Task: estimate the ML-r²SCAN result for trigonal GaLa8Rh5 (P321).
Answer: elastic constant (C11) 75 GPa

Q: What does ML-r2SCAN+rVV10 give for RbAg2CuTe2 (C2/m)?
A: The volume is 27.7 Å³ per atom.